ML-r²SCAN with HSE06 band edges gives the TiRh3/Si(110) interface, with interfacial S (remark: this method failed a lab check) an electron Schottky barrier of 0.54 eV. ML-r²SCAN with HSE06 band edges predicts that Hf2Cu on CdZnTe2(001) (remark: this method failed a lab check) has an electron Schottky barrier of 0.61 eV. ML-r²SCAN with HSE06 band edges predicts that the PdGa/AlGaN2(0001) interface (remark: this method failed a lab check) has an electron Schottky barrier of 1.92 eV. ML-r²SCAN with HSE06 band edges gives the Hf2Pd/α-Ga2O3(0001) interface (remark: this method failed a lab check) an electron Schottky barrier of -0.05 eV. ML-r²SCAN with HSE06 band edges gives the ScGa2/AlAs(001) interface (remark: this method failed a lab check) an electron Schottky barrier of 0.59 eV. ML-r²SCAN with HSE06 band edges gives the PtIn2/F-terminated diamond(111) interface (remark: this method failed a lab check) an electron Schottky barrier of 0.68 eV. ML-r²SCAN with HSE06 band edges gives the Nb3Ge/InGaAs2(001) interface (remark: this method failed a lab check) an electron Schottky barrier of -0.03 eV. ML-r²SCAN with HSE06 band edges gives the Be5Au/GaN(10-10) interface (remark: this method failed a lab check) an electron Schottky barrier of 0.74 eV. ML-r²SCAN with HSE06 band edges predicts that the ZrNi2Si2/Si(111) interface (remark: this method failed a lab check) has an electron Schottky barrier of 0.50 eV. ML-r²SCAN with HSE06 band edges gives the ZrCr2/β-Ga2O3(-201) interface (remark: this method failed a lab check) an electron Schottky barrier of -0.10 eV. ML-r²SCAN with HSE06 band edges gives the TaAl3/ZnO(000-1) interface (remark: this method failed a lab check) an electron Schottky barrier of -0.24 eV. ML-r²SCAN with HSE06 band edges predicts that the Ti3Cu4/InAlP2(001) interface (remark: this method failed a lab check) has an electron Schottky barrier of 0.97 eV. ML-r²SCAN with HSE06 band edges predicts that the LaPb3/α-Ga2O3(0001) interface (remark: this method failed a lab check) has an electron Schottky barrier of 0.52 eV. ML-r²SCAN with HSE06 band edges predicts that YPb2 on 3C-SiC(110) (remark: this method failed a lab check) has an electron Schottky barrier of 0.67 eV. ML-r²SCAN with HSE06 band edges predicts that the Pt2Sn3/Ge(100) interface (remark: this method failed a lab check) has an electron Schottky barrier of 0.69 eV. ML-r²SCAN with HSE06 band edges gives the TiH2/Ge(110) interface (remark: this method failed a lab check) an electron Schottky barrier of 0.48 eV. ML-r²SCAN with HSE06 band edges gives the CuAl2/β-Ga2O3(-201) interface (remark: this method failed a lab check) an electron Schottky barrier of -0.39 eV. ML-r²SCAN with HSE06 band edges gives IrTe2 on Si(001) (remark: this method failed a lab check) an electron Schottky barrier of 0.58 eV. ML-r²SCAN with HSE06 band edges predicts that the MoP/GaN(10-10) interface (remark: this method failed a lab check) has an electron Schottky barrier of 0.65 eV. ML-r²SCAN with HSE06 band edges predicts that the NbPt2/AlGaN2(10-10) interface (remark: this method failed a lab check) has an electron Schottky barrier of 1.96 eV. ML-r²SCAN with HSE06 band edges predicts that the ZrSi/AlGaN2(10-10) interface (remark: this method failed a lab check) has an electron Schottky barrier of 1.62 eV. ML-r²SCAN with HSE06 band edges predicts that the ScIn3/CdSe(10-10) interface (remark: this method failed a lab check) has an electron Schottky barrier of -0.38 eV. ML-r²SCAN with HSE06 band edges predicts that the Fe3Si/Si(111) interface, with interfacial Be (remark: this method failed a lab check) has an electron Schottky barrier of 0.49 eV. ML-r²SCAN with HSE06 band edges predicts that the Ti3Rh5/Ge(100) interface (remark: this method failed a lab check) has an electron Schottky barrier of 0.55 eV.